crystal  space group  method  result
trigonal ZnMnGeF6  P-31c  ML-r2SCAN+U and HSE06  clamped-ion dielectric permittivity ε(∞) 2.61
monoclinic Rb3KCe2Se6  C2/m  ML-r²SCAN  electronic dielectric permittivity εel (r2SCAN meta-GGA) 5.40